Values estimated by a neural network for materials that may not exist

ML-DD-RSH-CAM run on Al₂AsP (No. 115), S_P (remark: further charges may be stable) finished: transition level above valence band (0/-1) = 2.30 eV
ML-DD-RSH-CAM run on Al₄FeO₇ (No. 31), In_Fe (remark: further charges may be stable) finished: transition level above valence band (0/-1) = 4.95 eV
ML-DD-RSH-CAM run on AgBiMoO₅ (No. 15), Bi_Ag (remark: further charges may be stable) finished: transition level above valence band (0/-1) = 3.37 eV
ML-r2SCAN+rVV10 with HSE06 band edges run on HgGa4Sb4Te (R3m), Sb vacancy (remark: further charges may be stable) finished: transition level above valence band (0/-1) = 0.09 eV
ML-hybrid DFT (HSE06) run on SiC (P63mc), Al on C's site (remark: further charges may be stable) finished: transition level above valence band (0/-1) = 2.03 eV
ML-r2SCAN+rVV10 with HSE06 band edges run on GeSe₂ (germanium diselenide) (No. 43), Ga_Ge (remark: further charges may be stable) finished: transition level above valence band (0/-1) = 0.69 eV
ML-DD-RSH-CAM run on AsBiSSeTe (No. 160), N_S (remark: further charges may be stable) finished: transition level above valence band (0/-1) = 0.00 eV
ML-hybrid DFT (HSE06) run on Cu₃TaTe₄ (copper tantalum telluride) (No. 215), W_Ta (remark: further charges may be stable) finished: transition level above valence band (0/-1) = 1.56 eV
ML-r2SCAN with HSE06 band edges run on BaBi2CuO5 (I4/mcm), Li on Cu's site (remark: further charges may be stable) finished: transition level above valence band (0/-1) = 0.28 eV
ML-r2SCAN+rVV10 with HSE06 band edges run on CuGePSe (No. 29), V_Ge (remark: further charges may be stable) finished: transition level above valence band (0/-1) = 0.28 eV
ML-hybrid DFT (HSE06) run on cubic perovskite strontium metasilicate, Zr_O (remark: further charges may be stable) finished: transition level above valence band (0/-1) = 4.41 eV
ML-DD-RSH-CAM run on Ga2TeS2 (I41md), C on Te's site (remark: further charges may be stable) finished: transition level above valence band (0/-1) = 1.67 eV
ML-hybrid DFT (HSE06) run on As₄Be₂GeSn (No. 82), Sb_Sn (remark: further charges may be stable) finished: transition level above valence band (0/-1) = 1.32 eV
ML-r2SCAN with HSE06 band edges run on Sc₂O₃ (scandium oxide) (No. 206), Mg_Sc (remark: further charges may be stable) finished: transition level above valence band (0/-1) = 0.96 eV
ML-hybrid DFT (HSE06) run on SiO2 (I-42d), Au on O's site (remark: further charges may be stable) finished: transition level above valence band (0/-1) = 5.18 eV
ML-r2SCAN+rVV10 with HSE06 band edges run on AsCsSe₂ (No. 61), P_Se (remark: further charges may be stable) finished: transition level above valence band (0/-1) = 0.87 eV
ML-r2SCAN with HSE06 band edges run on Ag2CaGeSe4 (I-4), Ge vacancy (remark: further charges may be stable) finished: transition level above valence band (0/-1) = 1.11 eV
ML-hybrid DFT (HSE06) run on Al₈C₈SrY₂ (No. 10), V_Al (remark: further charges may be stable) finished: transition level above valence band (0/-1) = 0.29 eV
ML-r2SCAN with HSE06 band edges run on Ag₂Se₄SiZn (No. 82), Li_Zn (remark: further charges may be stable) finished: transition level above valence band (0/-1) = 0.10 eV
ML-r2SCAN with HSE06 band edges run on α-pentalithium aluminate, Co_Al (remark: further charges may be stable) finished: transition level above valence band (0/-1) = 3.93 eV
ML-r2SCAN+rVV10 with HSE06 band edges run on wurtz-stannite Ag₂CdS₄Si, V_S (remark: further charges may be stable) finished: transition level above valence band (0/-1) = 1.89 eV
ML-r2SCAN with HSE06 band edges run on As₂BaZn₂ (No. 62), Li_Zn (remark: further charges may be stable) finished: transition level above valence band (0/-1) = 0.02 eV
ML-r2SCAN with HSE06 band edges run on SnNb₂O₆ (tin niobate) (No. 15), Sb_Sn (remark: further charges may be stable) finished: transition level above valence band (0/-1) = 2.35 eV
ML-r2SCAN with HSE06 band edges run on CaSiO₃ (calcium metasilicate) (No. 2), Oᵢ (remark: further charges may be stable) finished: transition level above valence band (0/-1) = 2.89 eV
ML-hybrid DFT (HSE06) run on Cd₇Te₈Zn (No. 216), Li_Zn (remark: further charges may be stable) finished: transition level above valence band (0/-1) = 0.06 eV
ML-r2SCAN with HSE06 band edges run on Be₂STe (No. 122), Zr_Te (remark: further charges may be stable) finished: transition level above valence band (0/-1) = 1.97 eV
ML-hybrid DFT (HSE06) run on GaInO₃ (No. 194), Mg_Ga (remark: further charges may be stable) finished: transition level above valence band (0/-1) = 0.78 eV
ML-r2SCAN with HSE06 band edges run on FeSe₂ (iron diselenide) (No. 58), N_Se (remark: further charges may be stable) finished: transition level above valence band (0/-1) = 0.99 eV
ML-r2SCAN+rVV10 with HSE06 band edges run on Au₂Se₄SnSr (No. 23), Li_Sr (remark: further charges may be stable) finished: transition level above valence band (0/-1) = 0.03 eV
ML-r2SCAN+rVV10 with HSE06 band edges run on AgBi2Te3Cl (P21/m), Te on Cl's site (remark: further charges may be stable) finished: transition level above valence band (0/-1) = 0.03 eV
ML-r2SCAN with HSE06 band edges run on CaP₂Si (No. 122), P_Si (remark: further charges may be stable) finished: transition level above valence band (0/-1) = 1.51 eV
ML-r2SCAN+rVV10 with HSE06 band edges run on Cs2Te (Pnma), Cs on Te's site (remark: further charges may be stable) finished: transition level above valence band (0/-1) = 2.59 eV